Learned estimates of DFT results for known or invented materials (not first-principles results).

When tetragonal BaAgTeF (space group P4/nmm) is calculated with ML-HSE, the electronic polarisability is 14.1 Å³ per formula unit. When orthorhombic SrNiPtO4 (space group Imma) is calculated with ML-HSE, the electronic polarisability is 12.2 Å³ per formula unit.